Estimates for ideal, clean interfaces

## cubic ScPt$_{3}$ (111) deposited on hexagonal Ru (10-11)
ML-estimated r2SCAN+rVV10 results
work of separation: 4.75 J/m²

## Im-3m K(110) on F-43m ScAuSn(110)
ML-estimated r2SCAN+rVV10 results
remark: this method failed a lab check: work of separation
work of separation: 1.16 J/m²

## rhombohedral NdAlO$_{3}$ (01-12) deposited on orthorhombic Bi$_{2}$TeO$_{6}$ (010)
ML-estimated r2SCAN+rVV10 results
work of separation: 2.08 J/m²

## Pnma Ir2Si(100) on P63/mmc MoSe2(0001)
ML-estimated r2SCAN+rVV10 results
remark: this method failed a lab check: work of separation
work of separation: 1.38 J/m²

## P-3m1 Co2AlSi2(01-11) on P-3m1 MgBe2N2(10-11)
ML-estimated r2SCAN+rVV10 results
remark: this method failed a lab check: work of separation
work of separation: 0.87 J/m²

## hexagonal SrPd$_{5}$ (0001) deposited on cubic YMg (111)
ML-estimated r2SCAN+rVV10 results
work of separation: 5.05 J/m²

## tetragonal Co$_{2}$B (101) deposited on trigonal NiTe$_{2}$ (0001)
ML-estimated r2SCAN+rVV10 results
work of separation: 1.89 J/m²

## monoclinic Co$_{2}$Al$_{9}$ (101) deposited on hexagonal Ba$_{4}$Ta$_{2}$O$_{9}$ (0001)
ML-estimated r2SCAN+rVV10 results
remark: this method failed a lab check: work of separation
work of separation: 1.47 J/m²

## rhombohedral Ti$_{5}$Al$_{2}$C$_{3}$ (0001) deposited on Mn5Si3-type Y$_{5}$Si$_{3}$ (0001)
ML-estimated r2SCAN+rVV10 results
work of separation: 2.97 J/m²

## Pd(001) on BeAl2O4(101) (olivine structure)
ML-estimated r2SCAN+rVV10 results
remark: this method failed a lab check: a work of adhesion's change between two substrates
work of separation: 1.52 J/m²

## cubic AuZn (111) deposited on rhombohedral Al$_{4}$C$_{3}$ (0001)
ML-estimated r2SCAN+rVV10 results
remark: this method failed a lab check: work of separation
work of separation: 1.3 J/m²

## orthorhombic BaAg$_{2}$ (011) deposited on L12 ThRh$_{3}$ (110)
ML-estimated r2SCAN+rVV10 results
work of separation: 2.41 J/m²

## I41md NbP(001) on Fm-3m LaN(100)
ML-estimated r2SCAN+rVV10 results
remark: this method failed a lab check: work of separation
work of separation: 2.26 J/m²

## L10 NbIr (110) deposited on hexagonal ZnS (10-10) [4H polytype]
ML-estimated r2SCAN+rVV10 results
remark: this method failed a lab check: work of separation
work of separation: 1.98 J/m²

## hexagonal HfB$_{2}$ (10-11) deposited on CsCl-type SmRh (110)
ML-estimated r2SCAN+rVV10 results
work of separation: 3.14 J/m²

## hexagonal SrAgP (0001) deposited on rock-salt NaI (100)
ML-estimated r2SCAN+rVV10 results
work of separation: 0.46 J/m²

## cubic Pd$_{3}$Sn (100) deposited on tetragonal MnIr (101)
ML-estimated r2SCAN+rVV10 results
work of separation: 3.96 J/m²

## tetragonal Ta$_{5}$Ge$_{3}$ (110) deposited on rhombohedral GaF$_{3}$ (01-12)
ML-estimated r2SCAN+rVV10 results
remark: this method failed a lab check: work of separation
work of separation: 1.72 J/m²

## tetragonal Fe$_{2}$B (001) deposited on cubic TaC (100)
ML-estimated r2SCAN+rVV10 results
work of separation: 3.62 J/m²

## CsCl-type YbIn (110) deposited on orthorhombic Y$_{3}$TaO$_{7}$ (100)
ML-estimated r2SCAN+rVV10 results
remark: this method failed a lab check: work of separation
work of separation: 1.63 J/m²

## orthorhombic NiSi (001) deposited on CsCl-type SmRh (110)
ML-estimated r2SCAN+rVV10 results
work of separation: 3.62 J/m²

## trigonal AgScSe$_{2}$ (10-10) deposited on tetragonal La$_{2}$Pd$_{2}$O$_{5}$ (100)
ML-estimated r2SCAN+rVV10 results
work of separation: 1.36 J/m²

## trigonal ZrS$_{2}$ (0001) deposited on orthorhombic Rb$_{2}$S$_{3}$ (110)
ML-estimated r2SCAN+rVV10 results
work of separation: 0.32 J/m²

## marcasite-type NiSb$_{2}$ (010) deposited on hexagonal SrPd$_{5}$ (10-10)
ML-estimated r2SCAN+rVV10 results
work of separation: 2.89 J/m²

## hexagonal Co (0001) deposited on cubic GeTe (100)
ML-estimated r2SCAN+rVV10 results
remark: this method failed a lab check: work of separation
work of separation: 2.19 J/m²

## body-centered tetragonal In (101) deposited on orthorhombic Sr$_{3}$Sn$_{2}$O$_{7}$ (100)
ML-estimated r2SCAN+rVV10 results
remark: this method failed a lab check: work of separation
work of separation: 0.75 J/m²

## orthorhombic NiGe (001) deposited on orthorhombic Co$_{2}$Si (001)
ML-estimated r2SCAN+rVV10 results
work of separation: 3.53 J/m²

## monoclinic TaSb$_{2}$ (10-1) deposited on rhombohedral Ti$_{5}$Al$_{2}$C$_{3}$ (0001)
ML-estimated r2SCAN+rVV10 results
work of separation: 2.77 J/m²

## AlB2-type YSi$_{2}$ (10-10) deposited on C40 NbGe$_{2}$ (10-10)
ML-estimated r2SCAN+rVV10 results
work of separation: 2.39 J/m²

## B2 HoMg (100) deposited on rhombohedral RbLaO$_{2}$ (0001)
ML-estimated r2SCAN+rVV10 results
remark: this method failed a lab check: work of separation
work of separation: 0.18 J/m²

## Fm-3m Pb(111) on Pnma LaYO3(001)
ML-estimated r2SCAN+rVV10 results
remark: this method failed a lab check: work of separation
work of separation: 0.75 J/m²

## cubic SiGe (110) deposited on antifluorite K$_{2}$Te (110)
ML-estimated r2SCAN+rVV10 results
work of separation: 0.66 J/m²